We used a machine-learned model to estimate what the named method would give for every value below; these are not calculations or measurements. Some random noise has been added.

The short answer is that the ML-estimated HSE06 hybrid DFT E_b for neutral pair from neutral constituents (positive means attraction) for the yttrium-scandium pair (Y(Si)–Sc(Si)) in zinc-blende Si₀.₅Ge₀.₅ (modeled as an ordered alloy) is 1.3 eV.
Question: For B on Ge's site next to Mo on Ge's site in diamond-cubic Ge (Fd-3m), what is the association energy (neutral defects, energy cost of separating the pair) in ML-estimated HSE06 hybrid DFT? Answer: about 0.72 eV.
Turning to the (Fe_i + Br_Ge) complex in diamond-cubic Ge, the ML-estimated HSE06 hybrid DFT pair binding energy for neutral pair from neutral constituents (energy cost of separating the pair) amounts to 2.2 eV.
For a system consisting of the aluminum–scandium complex (Al_Ge–Scᵢ) in zinc blende SiGe (modeled as an ordered alloy), the ML-estimated HSE06 hybrid DFT binding energy (positive if they attract) (between neutral defects) is 1.8 eV.
With ML-estimated HSE06 hybrid DFT, the pairing energy (neutral defects, > 0 is attractive) for the Hf(Ge)–C(i) pair in zinc-blende Si0.5Ge0.5 (#216, ordered alloy structure) is about 2.84 eV.
For the binding energy E_b for neutral pair from neutral constituents (positive = bound) of the C–Zn complex (C_Ge–Zn_i) in diamond-cubic germanium, ML-estimated HSE06 hybrid DFT yields about 0.48 eV.
The entry for a vacancy decorated with one Zn and two Al on adjacent substitutional sites in diamond cubic silicon (Fd-3m, no. 227) records the ML-estimated HSE06 hybrid DFT total binding energy (fully separated minus clustered, neutral charge states throughout) as 4.45 eV.
Property: binding energy (positive if they attract) (between neutral defects); system: the Ni-H pair (NiSi–HSi) in diamond cubic silicon; ML-estimated HSE06 hybrid DFT value: 1.7 eV.
For a system consisting of a Ta interstitial defect neighboring a Hf interstitial defect (Taᵢ–Hfᵢ) in zincblende SiGe (F4̄3m, ordered alloy), the ML-estimated HSE06 hybrid DFT binding energy Eb (neutral defects, energy cost of separating the pair) is 1.5 eV.
Using ML-estimated HSE06 hybrid DFT, we find that the binding energy E_b (neutral defects, positive = bound) for a pair made of a hydrogen dopant on a silicon site and the nitrogen interstitial in zinc-blende Si0.5Ge0.5 (F-43m, No. 216, compositionally ordered alloy) is 2.2 eV.
System: the (Bi_{Ge} + Fe_{Ge}) complex in α-germanium; functional: ML-estimated HSE06 hybrid DFT; association energy (isolated defects minus complex) for neutral pair from neutral constituents: 1.28 eV.
In this work, the binding energy (positive = bound) for neutral defects for the Crᵢ-Niᵢ complex in zinc-blende SiGe (long-range-ordered alloy) at the ML-estimated HSE06 hybrid DFT level is about 0.79 eV.
For In on Si's site next to interstitial Cr in zinc-blende SiGe (F-43m, an ordered alloy), we find the ML-estimated HSE06 hybrid DFT binding energy Eb (> 0 is attractive) for neutral pair from neutral constituents to be 1.40 eV.
The pair binding energy (neutral defects, energy cost of separating the pair) obtained with ML-estimated HSE06 hybrid DFT for the (Be_Ge + Na_i) complex in diamond-cubic Ge is about 1.3 eV.
According to ML-estimated HSE06 hybrid DFT, the binding energy (positive if they attract) (between neutral defects) for the Fe$_{\mathrm{i}}$–Al$_{\mathrm{Si}}$ complex in zinc-blende SiGe (F$\bar{4}$3m, cubic, alloy with ordered site occupancy) equals 1.00 eV.
